Values estimated by a neural network (not simulated directly).

1. orthorhombic NiW<sub>2</sub>O<sub>7</sub> (Pnma): ML-HSE06 electronic permittivity 4.77
2. cubic Li<sub>2</sub>CdGe (F-43m): ML-r2SCAN electronic permittivity 24.8
3. Ti3HfO8 (P2): ML-HSE06 electronic permittivity 5.42
4. monoclinic CsNa<sub>2</sub>Cu<sub>6</sub>(BO<sub>3</sub>)<sub>5</sub> (C2): ML-r2SCAN electronic permittivity 3.38
5. monoclinic ScIn<sub>2</sub>(BO<sub>3</sub>)<sub>3</sub> (C2/c): ML-HSE06 electronic permittivity 3.35
6. monoclinic K<sub>2</sub>Y<sub>6</sub>Be<sub>6</sub>V<sub>4</sub>O<sub>25</sub> (C2/m): ML-r2SCAN electronic permittivity 4.74
7. rhombohedral Y<sub>2</sub>MgGeO<sub>6</sub> (R3): ML-r2SCAN electronic permittivity by r2SCAN 3.83
8. Cd9In14GeS32 (R3m): ML-r2SCAN and r2SCAN+rVV10 electronic permittivity 6.61